{"formula": "K8HfSb4", "sg": "Fd-3m", "case": "at 300 K", "xc": "ML-r2SCAN+rVV10", "lattice thermal conductivity [W/(m K)]": 0.77}
{"formula": "TiSnGeO6", "sg": "P-31c", "case": "at a temperature of 300 K", "xc": "ML-r2SCAN meta-GGA", "lattice thermal conductivity [W/(m K)]": 14.5}
{"formula": "Hg2As3Br", "sg": "C2/c", "case": "at a temperature of 300 K", "xc": "ML-r2SCAN+rVV10", "lattice thermal conductivity [W/(m K)]": 0.98}
{"formula": "BaNb2O3(AsO4)2", "sg": "R-3c", "case": "at a temperature of 300 K", "xc": "ML-r2SCAN meta-GGA", "lattice thermal conductivity [W/(m K)]": 1.54}
{"formula": "Rb2NiF4", "sg": "I4/mmm", "case": "at 300 K", "xc": "ML-r2SCAN+U", "lattice thermal conductivity [W/(m K)]": 2.94}
{"formula": "calcium gallium oxide (CaGa4O7)", "sg": "C2/c", "case": "at a temperature of 300 K", "xc": "ML-r2SCAN meta-GGA", "lattice thermal conductivity [W/(m K)]": 7.0}
{"formula": "Ni2As2O7", "sg": "C2/c", "case": "at 300 K", "xc": "ML-r2SCAN meta-GGA", "lattice thermal conductivity [W/(m K)]": 4.1}
{"formula": "cobalt aluminum oxide (CoAl2O4)", "sg": "Imma", "case": "at a temperature of 300 K", "xc": "ML-r2SCAN+U", "lattice thermal conductivity [W/(m K)]": 30.5}
{"formula": "ZnGaAlS4", "sg": "Cmcm", "case": "at 300 K", "xc": "ML-r2SCAN meta-GGA", "lattice thermal conductivity [W/(m K)]": 10.3}
{"formula": "C8H6N2", "sg": "P212121", "case": "at a temperature of 300 K", "xc": "ML-r2SCAN meta-GGA", "lattice thermal conductivity [W/(m K)]": 2.27}
{"formula": "Nd2GaO3N", "sg": "I4mm", "case": "at a temperature of 300 K", "xc": "ML-r2SCAN meta-GGA", "lattice thermal conductivity [W/(m K)]": 5.4}
{"formula": "Ba2SrHf6O12N2", "sg": "P-3", "case": "at a temperature of 300 K", "xc": "ML-r2SCAN meta-GGA", "lattice thermal conductivity [W/(m K)]": 2.72}
{"formula": "CaCdGe2As4", "sg": "I-4", "case": "at a temperature of 300 K", "xc": "ML-r2SCAN+rVV10", "lattice thermal conductivity [W/(m K)]": 1.18}
{"formula": "BiTeCl", "sg": "P63mc", "case": "at a temperature of 300 K", "xc": "ML-r2SCAN+rVV10", "lattice thermal conductivity [W/(m K)]": 2.38}
{"formula": "CaB2Se4", "sg": "I-4", "case": "at a temperature of 300 K", "xc": "ML-r2SCAN+rVV10", "lattice thermal conductivity [W/(m K)]": 1.61}
{"formula": "cadmium gallium selenide (Cd3Ga2Se6)", "sg": "R3", "case": "at a temperature of 300 K", "xc": "ML-r2SCAN meta-GGA", "lattice thermal conductivity [W/(m K)]": 2.29}